# Neural-network predictions (not first-principles results)

[ML-r2SCAN+rVV10] double perovskite Ca₃WO₆(001) covered by monoclinic HfS₃(001) (remark: this method failed a lab check): work of separation = 0.45 J/m²
[ML-r2SCAN+rVV10] β-TeO₃(112̄0) covered by bct In(110), coincidence cell 2 (remark: this method failed a lab check): work of separation = 3.20 J/m²
[ML-r2SCAN+rVV10] rhombohedral RbErS₂(0001) covered by tetragonal Nb₃Si₂(100) (remark: this method failed a lab check): work of separation = 0.41 J/m²
[ML-r2SCAN+rVV10] P63/mcm Hf5Ge3(10-10) on F-43m TiCoSb(110) (remark: this method failed a lab check): work of separation = 3.43 J/m²
[ML-r2SCAN+rVV10] face-centered cubic Pd(100) covered by orthorhombic Sb₂S₃(101) (remark: this method failed a lab check): work of separation = 2.31 J/m²
[ML-r2SCAN+rVV10] pyroxene-type BiGaO₃(001) covered by B3 AlSb(110) (remark: this method failed a lab check): work of separation = 1.14 J/m²
[ML-r2SCAN+rVV10] P63/mmc Mg(10-10) on Fm-3m HoAs(100) (remark: this method failed a lab check): work of separation = 1.01 J/m²
[ML-r2SCAN+rVV10] cubic ZnSe(110) covered by monoclinic MoO₂(101̄) (remark: this method failed a lab check): work of separation = 0.43 J/m²